# Predictions of a model fitted to DFT for possibly hypothetical materials (not calculations)

crystal	functional	remark	static dielectric constant
Hf0.7Ba0.16Ti0.14O1.84 glass	ML-r2SCAN meta-GGA	a learned potential made the glass	18.1
Ti0.41Ta0.36Bi0.23O2.065 glass	ML-r2SCAN meta-GGA	a learned potential made the glass	26.1
La0.57K0.43O1.07 glass	ML-r2SCAN meta-GGA	a learned potential made the glass	18.0
Sn0.65In0.31Ga0.04O1.825 glass	ML-r2SCAN meta-GGA	a learned potential made the glass	15.0
amorphous Si92Zn8 oxynitride with 10% N	ML-r2SCAN meta-GGA	a learned potential made the glass	4.62
Sn0.5Si0.35Zn0.15O1.85 glass	ML-r2SCAN meta-GGA	a learned potential made the glass	10.1
Si0.89B0.11OxNy glass (N/(N+O) = 0.28)	ML-r2SCAN meta-GGA	a learned potential made the glass	4.79
Si0.96B0.04OxNy glass (N/(N+O) = 0.26)	ML-r2SCAN meta-GGA	a learned potential made the glass	4.80
Zr0.86Si0.14OxNy glass (N/(N+O) = 0.2)	ML-r2SCAN meta-GGA	a learned potential made the glass	23.1
amorphous In61Mg39 oxide	ML-r2SCAN meta-GGA	a learned potential made the glass	13.9
Si0.91Al0.09OxNy glass (N/(N+O) = 0.45)	ML-r2SCAN meta-GGA	a learned potential made the glass	6.25
Hf0.9Al0.1OxNy glass (N/(N+O) = 0.79)	ML-r2SCAN meta-GGA	a learned potential made the glass	24.9
Sn0.54Ba0.3Hf0.11In0.05O1.675 glass	ML-r2SCAN meta-GGA	a learned potential made the glass	14.3
amorphous 84HfO₂·9PbO·7ZnO	ML-r2SCAN meta-GGA	a learned potential made the glass	19.7
amorphous Si67Ca26Y7 oxynitride with 47% N	ML-r2SCAN meta-GGA	a learned potential made the glass	10.0
Zn0.66Al0.22Zr0.08Hf0.04O1.23 glass	ML-r2SCAN meta-GGA	a learned potential made the glass	13.0